Surrogate-model predictions

crystal & system & theory & remark & result \\
\hline
cubic ZnSe & Al on Zn's site next to Ni on Zn's site & ML-predicted HSE06 & shallow levels aren't counted & depth of the +1/0 level below the CBM 0.92 eV \\
SiGe, ordered as zinc blende (the real alloy is random) & nearest-neighbor pair of an O_i interstitial and Pt at a Ge site & ML-predicted HSE06 & shallow levels aren't counted & depth of the 0/-1 level below the CBM 0.42 eV \\